a-Fe67B29Ni4; ML-DFT-r2SCAN (remark: a learned potential made the glass); formation energy -0.02 eV/atom
non-crystalline Se54Ge37Te9; ML-r²SCAN+rVV10 (remark: a learned potential made the glass); formation energy -0.15 eV/atom
non-crystalline Ta2O5-TiO2 (29.1 mol% TiO2, balance Ta2O5); ML-r²SCAN+rVV10 (remark: a learned potential made the glass); formation energy -3.07 eV/atom
amorphous W43Y35Sb22 oxide; ML-r²SCAN+rVV10 (remark: a learned potential made the glass); formation energy -2.61 eV/atom
non-crystalline Se52Ge27Sb21; ML-r²SCAN+rVV10 (remark: a learned potential made the glass); formation energy -0.13 eV/atom
non-crystalline Al2O3-Y2O3-SiO2 (28.7 mol% Y2O3 and 26.1 mol% SiO2, balance Al2O3); ML-r²SCAN+rVV10 (remark: a learned potential made the glass); formation energy -3.42 eV/atom
non-crystalline SnO2-SiO2-ZnO (19 mol% SiO2 and 13 mol% ZnO, balance SnO2); ML-r²SCAN+rVV10 (remark: a learned potential made the glass); formation energy -1.93 eV/atom
amorphous Te45Zr23W23Ta9 oxide; ML-r²SCAN+rVV10 (remark: a learned potential made the glass); formation energy -2.15 eV/atom
amorphous In87Y13 oxide; ML-r²SCAN+rVV10 (remark: a learned potential made the glass); formation energy -2.04 eV/atom
amorphous Ta55W34B11 oxide; ML-r²SCAN+rVV10 (remark: a learned potential made the glass); formation energy -2.66 eV/atom
non-crystalline Te81Ge11Se8; ML-r²SCAN+rVV10 (remark: a learned potential made the glass); formation energy 0.08 eV/atom
non-crystalline Si55Ag21Ga17As7; ML-r²SCAN+rVV10 (remark: a learned potential made the glass); formation energy 0.24 eV/atom
non-crystalline Al0.91Zr0.09OxNy (N/(N+O) = 0.33); ML-r²SCAN+rVV10 (remark: a learned potential made the glass); formation energy -2.58 eV/atom
amorphous Nb50Sc40Bi10 oxide; ML-r²SCAN+rVV10 (remark: a learned potential made the glass); formation energy -3.09 eV/atom
amorphous Si46Y44Ni10 oxynitride with 50% N; ML-r²SCAN+rVV10 (remark: a learned potential made the glass); formation energy -2.35 eV/atom
non-crystalline Fe81N12Cu7; ML-DFT-r2SCAN (remark: a learned potential made the glass); formation energy 0.10 eV/atom
non-crystalline HfO2-ZnO-SnO2 (28 mol% ZnO and 15 mol% SnO2, balance HfO2); ML-r²SCAN+rVV10 (remark: a learned potential made the glass); formation energy -2.93 eV/atom
non-crystalline ZrO2-Ta2O5-Lu2O3 (28.6 mol% Ta2O5 and 7.5 mol% Lu2O3, balance ZrO2); ML-r²SCAN+rVV10 (remark: a learned potential made the glass); formation energy -3.40 eV/atom
amorphous P89Si11; ML-DFT-r2SCAN (remark: a learned potential made the glass); formation energy -0.01 eV/atom
non-crystalline Si51Ni36P13; ML-DFT-r2SCAN (remark: a learned potential made the glass); formation energy -0.13 eV/atom
non-crystalline Nb81N19 (density 2.543 g/cm³); ML-r²SCAN+rVV10 (remark: a learned potential made the glass); formation energy -0.21 eV/atom
non-crystalline Te66Ge21Sb9As4; ML-r²SCAN+rVV10 (remark: a learned potential made the glass); formation energy 0.06 eV/atom
non-crystalline Ta2O5-SiO2-In2O3-Al2O3 (36.3 mol% Ta2O5, 5.9 mol% In2O3 and 5.9 mol% Al2O3, balance SiO2); ML-r²SCAN+rVV10 (remark: a learned potential made the glass); formation energy -2.93 eV/atom
non-crystalline Ga45H29Al13C13 (density 2.202 g/cm³); ML-r²SCAN+rVV10 (remark: a learned potential made the glass); formation energy 0.05 eV/atom